# Output of a DFT surrogate for materials that may not exist (not first-principles results)

| Crystal | Symmetry | Case | Functional | Remark | Result |
|---|---|---|---|---|---|
| amorphous La85Ca9Y6 oxynitride with 48% N | - | - | ML-r²SCAN | a learned potential made the glass | static dielectric constant ε_0 27.1 |
| XeF₄(11-1) (P2₁/c)/Sb₂Te₂Se(0001) (R-3m) heterointerface | - | - | ML-r²SCAN+rVV10 with HSE06 band edges | - | valence-band edge of XeF₄ above that of Sb₂Te₂Se -4.15 eV |
| AcPa3 | P63/mmc | (10-14) surface | ML-r²SCAN | - | electron work function 3.23 eV |
| crystalline Hf3NbN4 on amorphous Al2O3 | - | - | ML-r²SCAN | a learned potential made the glass | W_sep (unrelaxed) 0.99 J/m^2 |
| Ca₂ScSbO₆ | P2₁/c | - | ML-r²SCAN | without LO-TO splitting | highest Γ-point phonon frequency 751 cm-1 |
| non-crystalline B₃₂Co₅₀P₁₈ | - | - | ML-r²SCAN | a learned potential made the glass; the modulus is about 15% above a fully relaxed glass's | Young modulus 195 GPa |
| CsAsSe₂ | Pbca | Ba-on-Cs substitution | ML-HSE06 | further charges may be stable | (-/0) defect level above the top of the valence band 1.60 eV |
| TiN(001) bonded to ThO₂(111) | - | - | ML-r²SCAN+rVV10 with HSE06 band edges | - | n-SBH 1.57 eV |
| C8H10O3 | P-1 | C migration by the vacancy mechanism, charge: 2, path: the easiest | ML-HSE06 on a learned potential's paths | - | barrier height for migration 0.96 eV |
| NbSbO₄ | Pna2₁ | - | ML-r²SCAN | - | formation enthalpy -2.29 eV per atom |
| amorphous Si53Bi25Ti22 oxide | - | - | ML-r²SCAN+rVV10 | a learned potential made the glass | ΔE_f -2.70 eV per atom |
| MoTe₂(0001) (P6₃/mmc) covered by Er(10-11) (P6₃/mmc) | - | - | ML-r²SCAN+rVV10 with HSE06 band edges | this method failed a lab check; 4f levels left out | n-SBH 0.38 eV |
| Cs₁₂Zn₁₇GeS₂₄ | C2 | - | ML-r²SCAN | - | r2SCAN electronic dielectric constant 4.31 |
| ThAl₄C₄ | I4/m | - | ML-HSE06 | - | estimated E_gap 0.46 eV |
| FrNa2Bi | Pmmn | - | ML-r²SCAN and r²SCAN+rVV10 | - | electronic dielectric constant 8.5 |
| Fm-3m BaO(100) on I-42d AgGaSe2(101) | - | - | ML-r²SCAN+rVV10 with HSE06 band edges | - | valence-band edge of BaO above that of AgGaSe₂ -0.06 eV |
| chlorine in aluminum at 700 K | - | - | ML-r²SCAN | - | free energy of solute segregation to grain boundaries -1.40 eV |
| non-crystalline Bi₂O₃-SrO (42.5 mol% SrO, balance Bi₂O₃) | - | - | ML-r²SCAN+rVV10 | a learned potential made the glass | ΔE_f -1.67 eV per atom |
| non-crystalline As₄₁Ge₂₈Se₃₁ | - | - | ML-r²SCAN | a learned potential made the glass | static dielectric constant ε_0 14.8 |
| Rh₂Sn deposited on CdTe(001) | - | - | ML-r²SCAN with HSE06 band edges | this method failed a lab check | n-SBH 0.47 eV |
| AgAlSeS | Cmc2₁ | at 300 K | ML-r²SCAN+rVV10 | - | isotopically pure κ_ph 0.77 W m-1 K-1 |
| gallium vanadate (GaVO₄) | I-4 | vanadium on the Ga site | ML-r²SCAN with HSE06 band edges | further charges may be stable | (0/+) defect level above the top of the valence band 2.96 eV |
| monolayer phosphorene on Nb(100) | - | - | ML-r²SCAN+rVV10 | - | W_ad (unrelaxed) 6.38 J/m^2 |
| Fm-3m AcH2(111) on P42/mnm IrO2(110) | - | - | ML-r²SCAN+rVV10 | this method failed a lab check | W_sep 3.87 J/m^2 |
| silicon diselenide (SiSe₂) | Ibam | As-on-Se substitution | ML-HSE06 | further charges may be stable | (0/+) defect level above the top of the valence band 0.42 eV |
| BeGa₂S₄ | Pnma | - | ML-r²SCAN+rVV10 | - | formation enthalpy -0.89 eV per atom |
| crystalline Tc₃V on top of amorphous ZrO₂, interfacial oxygen 7 nm⁻² | - | - | ML-r²SCAN | a learned potential made the glass | W_sep (unrelaxed) 2.66 J/m^2 |
| PdIn₂O₄ | Immm | - | ML-r²SCAN | - | room-temperature resistivity 28.7 μΩ cm |
| Ca₃Cu₄Sb₄ | P-3m1 | - | ML-r²SCAN | - | incompressibility 59 GPa |
| NaGd₇Ta₃VO₂₁ | P-1 | Ge-on-O substitution, in the growth that favours it most | ML-r²SCAN with HSE06 band edges | further charges may be stable | formation energy with the Fermi level at midgap 2.13 eV |
| CuY₂Te₄ | Fd-3m | - | ML-r²SCAN | - | incompressibility 48.5 GPa |
| RuAl(110) bonded to LaInO₃(100) | - | - | ML-r²SCAN+rVV10 | this method failed a lab check | W_sep 2.01 J/m^2 |